A fitted model's guesses for possibly hypothetical materials (not first-principles results)

| Crystal | Symmetry | Method | Remark | Estimated band-gap energy [eV] |
|---|---|---|---|---|
| Pb4Gd2Se7 | R-3m, no. 166 | ML-DFT-r2SCAN | - | 1.25 |
| Zn2Zr4Ge5 | Ibam, no. 72 | ML-DFT-r2SCAN | - | 0.00 |
| KPr(SO4)2 | P-1, no. 2 | ML-DFT-r2SCAN | 4f levels left out | 6.20 |
| Mn3PdO8 | R-3m | ML-r2SCAN+U | - | 1.76 |
| La19Cr3CoAg3Pb9 | R-3m, no. 166 | ML-DFT-r2SCAN | - | 0.00 |
| Y2Ti4ZnGe3 | Fm-3m, no. 225 | ML-DFT-r2SCAN | - | 0.00 |
| V6Mo5Pd | P3 | ML-DFT-r2SCAN | - | 0.00 |
| CuGa6Al2 | Fmmm | ML-DFT-r2SCAN | - | 0.00 |